WTi₃Si₃ in C2/m by ML-r2SCAN -> shear modulus μ 99 GPa
Ta4TcRh2 in P4/mbm by ML-r2SCAN -> shear modulus μ 93 GPa